Surrogate-model predictions

At the ML-estimated r²SCAN+rVV10 level, hexagonal TaB2(10-11)/cubic Laves phase LuIr2(111) shows a work of separation of 3.82 J/m².
At the ML-estimated r²SCAN+rVV10 level, orthorhombic Na3AgO2(001)/tetragonal CaHCl(001) shows a work of separation of 0.26 J/m².
According to ML-estimated r²SCAN+rVV10, cubic Laves phase LuIr2(111)/rhombohedral Ti2O3(0001) has a work of separation of 3.72 J/m².
According to ML-estimated r²SCAN+rVV10, cubic HfB12(111)/B35 CoSn(0001) has a work of separation of 5.45 J/m².
At the ML-estimated r²SCAN+rVV10 level, tetragonal CuAl2(110)/hexagonal Tb(0001) shows a work of separation of 3.08 J/m².
According to ML-estimated r²SCAN+rVV10, hexagonal ZrNi3(0001)/cubic Na2S(110) (remark: this method failed a lab check: work of separation) has a work of separation of 1.31 J/m².
According to ML-estimated r²SCAN+rVV10, Pnma PtSi(100) on Fm-3m Co2MnAl(100) has a work of separation of 3.78 J/m².
At the ML-estimated r²SCAN+rVV10 level, body-centered cubic Na(110)/thortveitite-type In2Si2O7(010) (remark: this method failed a lab check: work of separation) shows a work of separation of 2.32 J/m².
At the ML-estimated r²SCAN+rVV10 level, L12 NbRh3(110)/cubic Ag2O(110) (remark: this method failed a lab check: work of separation) shows a work of separation of 3.89 J/m².
At the ML-estimated r²SCAN+rVV10 level, monoclinic TaSb2(10-1)/monoclinic MgWO4(110) (remark: this method failed a lab check: work of separation) shows a work of separation of 0.49 J/m².
At the ML-estimated r²SCAN+rVV10 level, hexagonal LaGa2(0001)/orthorhombic Sb2S3(100) (remark: this method failed a lab check: work of separation) shows a work of separation of 2.45 J/m².
According to ML-estimated r²SCAN+rVV10, cubic Nb3Ge(111)/cubic YMg(100) has a work of separation of 2.84 J/m².
At the ML-estimated r²SCAN+rVV10 level, Cmcm HfGe2(021) on P4/mmm CuAu(001) shows a work of separation of 2.85 J/m².
According to ML-estimated r²SCAN+rVV10, rhombohedral Ca2AsI(0001)/rhombohedral LiNbO3(11-20) has a work of separation of 0.29 J/m².
At the ML-estimated r²SCAN+rVV10 level, rhombohedral Sb2TeSe2(0001)/tetragonal Ba2ZnN2(101) shows a work of separation of 0.45 J/m².
According to ML-estimated r²SCAN+rVV10, orthorhombic PdSi(011)/hexagonal PtSb(10-10) has a work of separation of 1.93 J/m².